Estimates for ideal, clean interfaces

Formula, Method, Remark, W_sep [J/m2]
La(111) on Al-ended AlB2(0001) (aluminium diboride structure), ML-r²SCAN+rVV10, "this method has passed no lab check, and failed one on pairs that react", 2.4
face-centered cubic Ag(100) deposited on rhombohedral MgAl₂Se₄(0001), ML-r²SCAN+rVV10, this method failed a lab check: work of separation, 0.5
cubic SiGe(110) deposited on hexagonal WSe₂(0001), ML-r²SCAN+rVV10, -, 0.3
Pm-3m NiAl(110) on Pm-3m ZrIr3(111), ML-r²SCAN+rVV10, -, 4.1
cubic Fe(100) deposited on cubic CdS(100), ML-r²SCAN+rVV10, this method failed a lab check: work of separation, 1.9
orthorhombic ScSi(111) deposited on α-Ta(110), ML-r²SCAN+rVV10, -, 3.7
Pt₃Sn(111) bonded to BeAl₂O₄(101) (olivine type), ML-r²SCAN+rVV10, this method failed a lab check: a work of adhesion's change between two substrates, 1.3
hexagonal Ru₂B₃(101̄2) deposited on fcc Pb(111), ML-r²SCAN+rVV10, -, 2.2
hexagonal Tc(0001) deposited on CaCu5-type ThIr₅(101̄0), ML-r²SCAN+rVV10, -, 4.5
P-3m1 CaZn2P2(10-11) on F-43m InSb(110), ML-r²SCAN+rVV10, -, 0.4
fcc Pt(100) deposited on rhombohedral NaYS₂(0001), ML-r²SCAN+rVV10, this method failed a lab check: work of separation, 0.6
rhombohedral PtTe(0001) deposited on trigonal Zr₅Te₆(101̄0), ML-r²SCAN+rVV10, -, 0.5